# ML estimates for known or invented materials (not calculations)

Compound & Space group & Case & Functional & Remark & Result \\
\hline
ScAlCO & P63mc & Mg on Sc's site, in the growth that favours it most & ML-r2SCAN with HSE06 band edges & further charges may be stable & midgap formation energy 0.8 eV \\
Ag$_{2}$Ga$_{2}$Se$_{3}$S & C2, No. 5 & Si at the Ga position (Si$_{\mathrm{Ga}}$) & an ML model of the study of a defect (r2SCAN, against HSE06's band edges) & further charges may be stable & mid-gap defect formation energy in the most favourable chemical-potential limit 0.5 eV \\
In$_{4}$Sn$_{3}$O$_{12}$ & P$\bar{1}$, No. 2 & vanadium at the In position & an ML model of the study of a defect (r2SCAN, against HSE06's band edges) & further charges may be stable & mid-gap defect formation energy in the most favourable chemical-potential limit -1.5 eV \\
Ca$_{3}$WO$_{6}$ & R$\bar{3}$, No. 148 & H at the O position (H$_{\mathrm{O}}$), in the growth that favours it most & ML-r2SCAN with HSE06 band edges & further charges may be stable & midgap formation energy 0.0 eV \\
TlPbAs3S6 & Fdd2 & interstitial Na & an ML model of the study of a defect (r2SCAN+rVV10, against HSE06's band edges) & further charges may be stable & mid-gap defect formation energy in the most favourable chemical-potential limit 0.8 eV \\
CaMoO4 & I41/a & F on O's site, in the growth that favours it most & ML-r2SCAN with HSE06 band edges & further charges may be stable & midgap formation energy 0.2 eV \\
Cu2InGaS4 & I-42m & Cu vacancy, in the growth that favours it most & ML-r2SCAN with HSE06 band edges & further charges may be stable & midgap formation energy 0.1 eV \\
ZnTiO$_{3}$ & R3c, No. 161 & N at the O position (N$_{\mathrm{O}}$), in the growth that favours it most & ML-r2SCAN with HSE06 band edges & further charges may be stable & midgap formation energy 2.1 eV \\
BaTiSiO$_{5}$ & C2/c, No. 15 & C at the O position (C$_{\mathrm{O}}$), in the growth that favours it most & ML-r2SCAN with HSE06 band edges & further charges may be stable & midgap formation energy 2.2 eV \\
NaVS$_{2}$ & I$\bar{4}$2d, No. 122 & vanadium on the S site, in the growth that favours it most & ML-r2SCAN with HSE06 band edges & further charges may be stable & midgap formation energy 3.1 eV \\
Sc$_{6}$Al$_{6}$Te$_{16}$Se$_{3}$ & C2/m, No. 12 & Te on the Se site (Te$_{\mathrm{Se}}$), in the growth that favours it most & ML-r2SCAN+rVV10 with HSE06 band edges & further charges may be stable & midgap formation energy -0.1 eV \\
BaTiO$_{3}$ & C2/m, No. 12 & native Ba interstitial (Ba$_{\mathrm{i}}$), in the growth that favours it most & ML-r2SCAN with HSE06 band edges & further charges may be stable & midgap formation energy 1.3 eV \\
MgZn$_{3}$O$_{4}$ & Cm, No. 8 & Co at the Zn position (Co$_{\mathrm{Zn}}$), in the growth that favours it most & ML-r2SCAN with HSE06 band edges & further charges may be stable & midgap formation energy 0.1 eV \\
Ag$_{6}$SiO$_{4}$(SO$_{4}$) & I4$_{1}$/amd, No. 141 & native Si interstitial (Si$_{\mathrm{i}}$) & an ML model of the study of a defect (r2SCAN, against HSE06's band edges) & further charges may be stable & mid-gap defect formation energy in the most favourable chemical-potential limit 7.0 eV \\
Ga2SeS & P321 & Br on S's site, in the growth that favours it most & ML-r2SCAN with HSE06 band edges & further charges may be stable & midgap formation energy 1.0 eV \\
GaAlAs2 & P-4m2 & Al vacancy, in the growth that favours it most & ML-r2SCAN+rVV10 with HSE06 band edges & further charges may be stable & midgap formation energy 2.7 eV \\
Li$_{3}$La$_{4}$MgSbO$_{4}$Te$_{3}$ & Cm, No. 8 & Zr at the La position (Zr$_{\mathrm{La}}$) & an ML model of the study of a defect (r2SCAN, against HSE06's band edges) & further charges may be stable & mid-gap defect formation energy in the most favourable chemical-potential limit 1.2 eV \\
Li$_{2}$Mg$_{2}$(SO$_{4}$)$_{3}$ & Pbcn, No. 60 & N at the O position (N$_{\mathrm{O}}$), in the growth that favours it most & ML-r2SCAN with HSE06 band edges & further charges may be stable & midgap formation energy 2.6 eV \\
Sr2TmNbO6 & P-1 & Zn on Tm's site, in the growth that favours it most & ML-r2SCAN with HSE06 band edges & further charges may be stable & midgap formation energy 0.1 eV \\
YScSe3 & C2/m & Zr on Sc's site, in the growth that favours it most & ML-r2SCAN+rVV10 with HSE06 band edges & further charges may be stable & midgap formation energy -0.5 eV \\
NaO$_{3}$ & P4/mbm, No. 127 & Al at the Na position (Al$_{\mathrm{Na}}$) & an ML model of the study of a defect (r2SCAN, against HSE06's band edges) & further charges may be stable & mid-gap defect formation energy in the most favourable chemical-potential limit 3.3 eV \\
La$_{2}$AlP$_{3}$ & Pnma, No. 62 & La on the P site (La$_{\mathrm{P}}$), in the growth that favours it most & ML-r2SCAN+rVV10 with HSE06 band edges & further charges may be stable & midgap formation energy 2.6 eV \\
AgCuZnSnTe$_{4}$ & I$\bar{4}$, No. 82 & Zr at the Zn position (Zr$_{\mathrm{Zn}}$), in the growth that favours it most & ML-r2SCAN+rVV10 with HSE06 band edges & further charges may be stable & midgap formation energy 1.8 eV \\
SrS$_{3}$ & Aea2, No. 41 & O at the S position (O$_{\mathrm{S}}$), in the growth that favours it most & ML-r2SCAN+rVV10 with HSE06 band edges & further charges may be stable & midgap formation energy 0.9 eV \\